About these data: all values are estimated by a machine-learned model of the named method and are neither calculated nor measured. Some random noise has been added.

The value we adopt for the surrogate HSE06 sequential binding energy (energy with which the preformed neutral cluster holds one further neutral interstitial) of the Te2V cluster in Si-I with a single S interstitial attached is 3.43 eV.
Going by surrogate HSE06, the binding energy (positive if they attract) (between neutral defects) for a pair made of the selenium vacancy and an interstitial carbon atom in 2H-WSe2 (P63/mmc) should be 3.1 eV.
The surrogate HSE06 prediction for the binding energy (positive if they attract) (between neutral defects) of S_i-Cu_i in diamond cubic silicon is about 1.3 eV.
For the neutral-interstitial binding energy of a single As2V defect in Ge with Pd at an interstitial site attached, surrogate HSE06 yields about 2.5 eV.
The value we adopt for the surrogate HSE06 neutral-interstitial binding energy of an extra C atom between lattice sites held at the vacancy-dopant cluster SV in diamond-cubic Ge (Fd-3m) is 4.1 eV.
Note on Mo(110) on polar orthorhombic hafnia-type HfO$_2$(100) with 1.3e15 S atoms per square centimetre trapped beneath the film (remark: not checked against measurements): relaxed film-substrate work of separation with surrogate r2SCAN is 0.1 J/m².
The surrogate HSE06 functional places the pair binding energy (neutral pair from neutral constituents, energy cost of separating the pair) for a B–Ni defect pair (B_i–Ni_i) in alpha-gallium nitride at 2.5 eV.
According to surrogate HSE06, the binding energy (neutral defects, positive = bound) for tin replacing hafnium paired with interstitial tantalum (Sn(Hf)–Ta(i)) in hafnon (hafnium silicate) equals 2.8 eV.
In surrogate r2SCAN, the work of separation (relaxed, with the impurity staying on whichever surface gives the lower energy) associated with Sn(100) bonded to W-terminated WC(0001) with 5.7 atoms/nm² of Cl in between (remark: not checked against measurements) is 0.4 J/m².
